Rough figures, taken from calculations and perturbed at random.

With exchange and correlation described by approximate hybrid DFT (HSE06), the (1+/0) thermodynamic transition level below the conduction band edge for the complex formed by C-site Cl and C-site P in 4H-SiC (P6₃mc) is -0.02 eV.
If you need the binding energy (neutral pair from neutral constituents, energy cost of separating the pair) for C on O's site next to Nb on Zr's site in monoclinic ZrO2 (P21/c), approximate hybrid DFT (HSE06) gives about 2.01 eV.
As for C in place of Ge or Si at the interface of Si0.5Ge0.5 on Si(111) (1.95×10¹⁴ per cm²) (remark: the alloy is an ordered stand-in), the substitutional impurity energy in the second atomic plane of silicon, referenced to the principal interface site with approximate hybrid DFT (HSE06) comes out at about 0.0 eV.
[approximate hybrid DFT (HSE06)] The E_mig for 3D diffusion for vacancy-assisted diffusion of substitutional Zr on B sites in zinc-blende BN (-2 charge state) is 5.3 eV.
Note on Bi dissolved in Ta at 700 K: grain-boundary segregation free energy ΔG_seg with approximate DFT (r2SCAN) is -0.71 eV.
Entry for the Al₀.₅Ga₀.₅As/In₀.₀₆₂₅Al₀.₉₃₇₅As heterojunction on Al₀.₆₈₇₅Ga₀.₃₁₂₅As(001): approximate HSE06 + spin-orbit coupling barrier height for holes going from Al₀.₅Ga₀.₅As to In₀.₀₆₂₅Al₀.₉₃₇₅As = 0.3 eV.
The energy change on moving the impurity from the interior of GaN to the interior of Al₀.₂₅Ga₀.₇₅N for germanium sitting on aluminum or gallium sites where the Al₀.₂₅Ga₀.₇₅N layer meets the underlying GaN(0001) (2.85×10¹⁴ atoms/cm²), according to approximate hybrid DFT (HSE06), is about 0.14 eV.
The approximate DFT (r2SCAN) data give the energy change on moving the solute from the main interface site to a substitutional site in the 6th Si atomic layer for Sb_Ge or Sb_Si at the Si₀.₇₅Ge₀.₂₅/Si(001) interface (1.69×10¹⁴ atoms/cm²) (remark: the alloy is an ordered stand-in) as 0.05 eV.
